Estimated by a model fitted to DFT

formula	space group	case	functional	result
bulk 2H-MoS2	-	Re atom occupying a Mo site paired with an extra, interstitial K atom	surrogate HSE06	pair binding energy at total charge 0 -0.04 eV
4H-SiC	P63mc	F_C substitutional defect directly beside one Co atom in an interstitial position	ML-HSE06	equilibrium binding energy at the conduction band's bottom 2.32 eV
monoclinic ZrO2	-	nearest-neighbour pair of the Ba_Zr substitutional defect and substitutional Al on the Zr site	ML-estimated HSE06	binding energy (positive if they attract) (Fermi level at the conduction band's bottom) 0.57 eV
BN (boron nitride)	F4̄3m, No. 216	complex formed by a tin dopant on a boron site and the vanadium interstitial	ML-estimated DFT-HSE06	pair binding energy (positive means attraction) for (Sn_B–vanadiumᵢ)²⁺ formed from Sn_B¹⁺ + vanadiumᵢ¹⁺ -0.01 eV
cubic In2O3	-	Sr substituting for In with the S-on-O substitution as its nearest neighbour	ML-HSE06	binding energy with pair and constituents neutral 1.14 eV
zinc-blende GaP	F-43m	Al on the Ga site paired with an extra, interstitial F atom	surrogate HSE06	pair binding energy (Al_Ga(0) + F_i(+1) → Al_Ga–F_i(+1)) 0.29 eV
orthorhombic Si2N2O	-	O on N's site next to S on N's site	surrogate HSE06	binding energy (positive if they attract) (O_N(-1) + S_N(-1) → O_N–S_N(-2)) 0.61 eV
HfZrO4	Pc	Ca_Zr-P_O complex, an ordered alloy	ML-HSE06	binding energy, neutral complex from neutral partners 3.98 eV
diamond cubic Si	Fd-3m	Bi on Si's site next to vanadium (V, which isn't a vacancy) on Si's site	ML-estimated HSE	binding energy (positive if they attract) (Bi_Si(+1) + vanadium_Si(0) → Bi_Si–vanadium_Si(+1)) 0.36 eV
hexagonal GaN	-	Ca on Ga's site next to Cu on Ga's site	ML-HSE06	binding energy (positive if they attract) (Fermi level at mid-gap) -0.19 eV
monoclinic HfO2	P21/c	Na in place of one Hf atom next to a vacant Hf site	surrogate HSE06	binding energy (positive if they attract) (Na_Hf(0) + v_Hf(0) → Na_Hf–v_Hf(0)) 1.56 eV
quartz (silicon(IV) oxide)	#154	aluminum replacing silicon complexed with the vanadium interstitial	estimated HSE06	binding energy (> 0 is attractive) for Al$_{\mathrm{Si}}$[−] + vanadium$_{\mathrm{i}}$[0] → (Al$_{\mathrm{Si}}$-vanadium$_{\mathrm{i}}$)[−] 0.33 eV